Calculated results with some random noise added

Within approximate HSE06, a single C atom replacing Ga immediately neighbouring Sc on the Ga sublattice in wurtzite GaN [P63mc] is found to have a neutral complex dissociation energy of 0.29 eV.

Within approximate HSE06, a nearest-neighbor pair of interstitial H and Ti in place of one Mg atom in rock-salt MgO is found to have an energy lowering upon pairing, Ti_Mg(+1) + H_i(+1) → Ti_Mg–H_i(+2) of -0.36 eV.

Within approximate HSE06, C on the O site paired with an extra, interstitial Li atom in β-Ga2O3 [C2/m] is found to have a binding energy, neutral complex from neutral partners of -0.15 eV.

Within approximate HSE06, Si on La's site next to Sr on La's site in hexagonal La2O3 [P-3m1] (remark: the host may rearrange around Si_La–Sr_La(+2); the host may rearrange around Sr_La(+1)) is found to have a binding energy (positive if they attract) (Si_La(+1) + Sr_La(+1) → Si_La–Sr_La(+2)) of 0.41 eV.